Surrogate-model predictions

We ran ML-HSE06 on C on Ga's site next to Ta on Ga's site in wurtzite GaN in P63mc and found that its pair binding energy at total charge +1 is 0.94 eV.

When S on the O site paired with Si replacing a Ge atom in rutile GeO2 is calculated with estimated HSE06, the complex binding energy with E_F at the valence band's top is 0.34 eV.

We ran ML-HSE06 on a single C atom replacing La next to a single Cl atom replacing O in A-type La2O3 and found that its pair binding energy (C_La(+1) + Cl_O(+1) → C_La–Cl_O(+2)) is 1.29 eV.

When K on Ga's site next to Mo on Ga's site in monoclinic Ga2O3 is calculated with estimated HSE06, the energy gain upon K_Ga(-2) + Mo_Ga(0) → K_Ga–Mo_Ga(-2) is 0.11 eV.